ML estimates for real and hypothetical materials (not simulated directly).

1. melt-quenched amorphous 43Ta2O5-22.3B2O3-34.7HfO2 (mol%): ML-r²SCAN+rVV10 (remark: a learned potential made the glass) average cation coordination number 5.16
2. Y2LaIr3Al4 in P-4m2: ML-r2SCAN reflectance at a wavelength of 450 nm 51.6 %
3. SrAg2Ge in Cmcm: ML-r2SCAN CIELAB lightness L* 78.0
4. YbPt2As2 in I4/mmm: ML-r2SCAN 66 component of the elastic stiffness tensor in Voigt notation 3.3 GPa
5. KPSeS2 in Immm, at 300 kelvin: ML-r²SCAN+rVV10 median group velocity of heat-carrying phonons 1.86 km s⁻¹
6. LiBaSb in Pnma: ML-r²SCAN+rVV10 maximum longitudinal phonon frequency at the Gamma point 316 1/cm
7. BaPdSb2 in Cmcm: ML-r2SCAN hyperbolic spectral bandwidth Δ(ħω) 0.000 eV
8. PtN2S2 in C2/m: ML-DD-r²SCANH energy by which the lowest direct gap exceeds the band gap with the DD-r2SCANH functional 0.209 eV
9. BaLa3Mg4 in P4/mmm: ML-r2SCAN absorption cross section per particle volume (C_abs/V) for a small sphere immersed in water, 400 to 700 nm 23.4 μm²/μm³
10. Sr3P2O8 (0001) surface in R-3m: ML-r2SCAN estimated surface band gap 4.55 eV
11. Y4CrMo3N12 in I4/mcm, at 300 kelvin: ML-r2SCAN c-axis phonon thermal conductivity k_ph 3.36 W/m-K
12. Y2RuSe6 in P-3: ML-r2SCAN 44 component of the elastic stiffness tensor in Voigt notation 25.7 GPa